{"formula": "Ag2CuVF8", "sg": "P2/m", "xc": "ML-r²SCAN+U", "distance to the next valence band of its spin [eV]": 0.138}
{"formula": "BaCuMgF7", "sg": "P21/c", "xc": "ML-r²SCAN", "distance to the next valence band of its spin [eV]": 0.000}
{"formula": "MnWTiO6", "sg": "P42nm", "xc": "ML-r²SCAN+U", "distance to the next valence band of its spin [eV]": 0.007}
{"formula": "Na19Mg3MnNbO16", "sg": "P-1", "xc": "ML-r²SCAN+U", "distance to the next valence band of its spin [eV]": 0.024}